ML estimates for materials that may not exist:

Within ML-r2SCAN, Y2ZrPt2 in P4/mbm, no. 127 is found to have an intraband plasma frequency of 2.91 eV.
MgAuZn in Cmcm, no. 63 was studied in ML-r2SCAN+rVV10, where its intraband plasma frequency equals 7.00 eV.
Within ML-r2SCAN, Be4Ir in I4/m, no. 87 is found to have an intraband plasma frequency of 5.46 eV.
Within ML-r2SCAN, Ti3Ga8Pt in P3m1, no. 156 is found to have an intraband plasma frequency of 2.53 eV.
Nb3Hf2ZrN6 in C2/m was studied in ML-r2SCAN, where its intraband plasma frequency equals 6.59 eV.
V2MnRu3 in P4/mmm, no. 123 was studied in ML-r2SCAN, where its intraband plasma frequency equals 3.64 eV.
Within ML-r2SCAN, Pd3Ni12Al in P4/mmm, no. 123 is found to have an intraband plasma frequency of 5.09 eV.
Er3Mn2Al in P4/mmm, no. 123 was studied in ML-r2SCAN, where its intraband plasma frequency equals 3.11 eV.
Within ML-r2SCAN, Li4Hf4Ga2O3 in I4/mmm, no. 139 is found to have an intraband plasma energy at the r2SCAN level of 2.95 eV.
Ir3Cu5 in Cmmm, no. 65 was studied in ML-r2SCAN, where its intraband plasma frequency equals 4.45 eV.
Within ML-r2SCAN, La10Y3As8O10 in I4/m, no. 87 is found to have an intraband plasma frequency of 2.12 eV.
Within ML-r2SCAN, ScVIr in Imma, no. 74 is found to have an intraband plasma frequency of 3.72 eV.
Within ML-r2SCAN, LiMgPdSn in F-43m, no. 216 is found to have an intraband plasma frequency of 6.75 eV.
Within ML-r2SCAN, Y4Ge3Pd in Pmm2, no. 25 is found to have an intraband plasma frequency of 2.92 eV.
MgZrMn6V2Rh2 in P4_2/mmc, no. 131 was studied in ML-r2SCAN, where its intraband plasma frequency equals 2.65 eV.
Ga2Cu13 in P-1 was studied in ML-r2SCAN, where its intraband plasma frequency equals 7.28 eV.